Machine-learning estimates, not calculations

With estimated HSE06, we obtain for the Mn–Sb complex (Mn$_\text{i}$–Sb$_\text{Si}$) in 4H-SiC in P6$_3$mc, No. 186 (remark: shallow levels aren't counted) an E(3+/2+) - E$_{VBM}$ of 0.46 eV.

With estimated HSE06, we obtain for the Zr–P complex (Zr$_\text{Hf}$–P$_\text{Hf}$) in baddeleyite-type HfO$_2$ a pair binding energy (energy released on pairing) for P$_\text{Hf}^{-}$ + Zr$_\text{Hf}^{0}$ → (P$_\text{Hf}$-Zr$_\text{Hf}$)$^{-}$ of 0.05 eV.